Estimates for ideal, clean interfaces

1. I4/mcm Mo5Ge3(100) on I4/mmm In(001): estimated r²SCAN+rVV10 work of separation 1.82 J/m²
2. Re(0001) on top of CuAl2-type Ni$_{2}$B(112): estimated r²SCAN+rVV10 (remark: this method has passed no lab check, and failed one on pairs that react) work of separation 4.99 J/m²
3. WC-type MoP(10-10)/cubic SrTiO$_{3}$(100): estimated r²SCAN+rVV10 (remark: this method failed a lab check: work of separation) work of separation 1.12 J/m²
4. CsCl-type HoHg(111)/orthorhombic ZrGe$_{2}$(021): estimated r²SCAN+rVV10 work of separation 2.38 J/m²
5. tetragonal BaMoO$_{4}$(001)/rhombohedral MnTiO$_{3}$(10-14): estimated r²SCAN+rVV10 work of separation 0.89 J/m²
6. Cmcm TiSi2(010) on I4/mmm Ba2HfS4(001): estimated r²SCAN+rVV10 (remark: this method failed a lab check: work of separation) work of separation 1.13 J/m²
7. hcp Os(0001)/hexagonal Zr(10-11): estimated r²SCAN+rVV10 work of separation 5.2 J/m²
8. β-Mn-type Mo$_{3}$Al$_{2}$C(100)/cubic Sc$_{3}$InN(100): estimated r²SCAN+rVV10 work of separation 3.92 J/m²
9. monoclinic LaVO$_{4}$(010)/tetragonal TlInTe$_{2}$(110): estimated r²SCAN+rVV10 work of separation 0.72 J/m²
10. B20 PdGa(111)/cubic RhSi(111): estimated r²SCAN+rVV10 work of separation 3.87 J/m²
11. tetragonal TiAlN$_{2}$(001) [rock salt (100)]/orthorhombic BaPd(010): estimated r²SCAN+rVV10 work of separation 0.89 J/m²
12. perovskite Ti$_{3}$AlC(100)/cubic LuPd(100): estimated r²SCAN+rVV10 work of separation 3.12 J/m²
13. cubic TaC(100)/cubic NaF(100): estimated r²SCAN+rVV10 (remark: this method failed a lab check: work of separation) work of separation 1.12 J/m²
14. cubic BaNbO$_{3}$(110)/2H-AgAlO$_{2}$(10-10): estimated r²SCAN+rVV10 (remark: this method failed a lab check: work of separation) work of separation 0.94 J/m²
15. fcc Pt(111)/fluorite-type HgF$_{2}$(111): estimated r²SCAN+rVV10 (remark: this method failed a lab check: work of separation) work of separation 1.37 J/m²
16. Cu(001) on top of Ga$_{2}$O$_{3}$(11−20) (corundum type): estimated r²SCAN+rVV10 (remark: this method failed a lab check: a work of adhesion's change between two substrates) work of separation 1.47 J/m²
17. Pbcn AlTaO4(001) on P212121 BaSiO3(001): estimated r²SCAN+rVV10 work of separation 1.34 J/m²
18. rhombohedral NiS(10-11)/cubic LiZn(100): estimated r²SCAN+rVV10 work of separation 2.13 J/m²
19. SiC(100) (F-43m)/cubic ScPdSb(110): estimated r²SCAN+rVV10 work of separation 3.51 J/m²
20. Pbam Ru5Si3(110) on P-3m1 Co2AlSi2(11-20): estimated r²SCAN+rVV10 work of separation 3.91 J/m²
21. fcc Au(110)/pyrite-type PdAs$_{2}$(110): estimated r²SCAN+rVV10 work of separation 2.06 J/m²
22. tetragonal BiOBr(001)/orthorhombic Sr$_{2}$Si(001): estimated r²SCAN+rVV10 work of separation 0.68 J/m²
23. orthorhombic V$_{3}$B$_{4}$(001)/cubic CsPbF$_{3}$(100): estimated r²SCAN+rVV10 (remark: this method failed a lab check: work of separation) work of separation 1.17 J/m²
24. tetragonal Na$_{2}$HgO$_{2}$(001)/orthorhombic La$_{3}$TaO$_{7}$(100): estimated r²SCAN+rVV10 work of separation 0.97 J/m²